However they are worded, all statements below give machine-learned estimates of the named method's results, not calculations or measurements. Some random noise has been added.

For an extra Co atom between lattice sites immediately neighbouring one Co atom in place of a host Ge atom in SiGe, ordered as zinc blende (the real alloy is random), the ML-predicted HSE06 defect binding energy (pair and separate parts all uncharged, positive means bound) is 1.4 eV.
Property: binding energy of the added interstitial; system: a single Na interstitial attached to a vacancy decorated with one Be on adjacent substitutional sites in Ge (remark: all defects neutral); ML-predicted HSE06 value: 2.7 eV.
Our ML-predicted HSE06 estimate of the total complex binding energy (summed formation energies of the neutral constituents minus that of the neutral cluster) for a single Te2BiV defect in Si (Fd-3m) is 7.3 eV.
If ML-predicted HSE06 is used for a complex of one Ni atom in place of a host Si atom and a single Al interstitial at nearest-neighbour separation in SiGe, ordered as zinc blende (the real alloy is random), the resulting association energy (energy released on pairing, with all species neutral) is 2.6 eV.
Within ML-predicted HSE06, the neutral binding energy (referenced to the two isolated neutral defects, positive if pairing is favoured) for Hf occupying one Ge site next to interstitial Zn in SiGe (F-43m) comes to about 1.3 eV.
As for the vacancy-centred Be2Zn2V cluster in Ge (remark: all defects neutral), the total cluster binding energy with ML-predicted HSE06 comes out at 3.1 eV.
System: the Sc interstitial trapped by a dopant-vacancy complex of composition Al4V in Si (Fd-3m); functional: ML-predicted HSE06; incremental binding energy (separate cluster and interstitial minus the combined complex, all neutral): 1.5 eV.
Result for Ni on the Si sublattice next to Hf at an interstitial site in SiGe, ordered as zinc blende (the real alloy is random), ML-predicted HSE06 level, neutral-pair binding energy: 2.2 eV.
Density functional theory with ML-predicted HSE06 puts the defect binding energy (pair and separate parts all uncharged, positive means bound) for one Cl atom in an interstitial position in the first coordination shell of an interstitial Cl atom in Si at 0.35 eV.
The ML-predicted HSE06 value of the binding energy (separated minus paired, all defects neutral) for Ru substituting for Si paired with the Pt_i defect at nearest-neighbour distance in SiGe, ordered as zinc blende (the real alloy is random) is about 1.65 eV.
According to ML-predicted HSE06, the defect binding energy (pair and separate parts all uncharged, positive means bound) for the Na_i defect paired with substitutional Si at nearest-neighbour distance in Ge equals 0.5 eV.
Turning to a vacancy whose nearest neighbours include one Te and one Be in Si, the ML-predicted HSE06 total binding energy (energy released on assembling the neutral cluster from isolated neutral defects) amounts to 5.0 eV.
If you need the interstitial binding energy (relative to the existing neutral cluster and a distant neutral interstitial, positive if bound) for the vacancy-centred Sb2V cluster in germanium after capturing interstitial Nb, ML-predicted HSE06 gives about 2.1 eV.
System: a pair of adjacent defects in Ge (Fd-3m) comprising Zn occupying one Ge site and P substituting for Ge (remark: all defects neutral); functional: ML-predicted HSE06; defect-pair binding energy: 1.3 eV.
Density functional theory with ML-predicted HSE06 puts the binding energy (drop in energy from two distant neutral defects to one neutral pair) for the 1NN complex of the Zr-on-Si substitution with interstitial Li in silicon at 0.7 eV.
For reference, the ML-predicted HSE06 trapping energy (energy released when the neutral cluster binds one more neutral interstitial) for an interstitial Cu atom bound to the vacancy-centred Te4V cluster in Si (Fd-3m) is 0.8 eV.
Checked the ML-predicted HSE06 incremental interstitial binding energy for the complex formed when interstitial Mn joins a cluster of one B substituted next to a vacancy in Ge (remark: all defects neutral) and got 4.3 eV.
We consider a single Mo interstitial and a substitutional Ca atom in adjacent positions in the Si lattice (remark: all defects neutral), for which the ML-predicted HSE06 defect-pair binding energy is 2.1 eV.
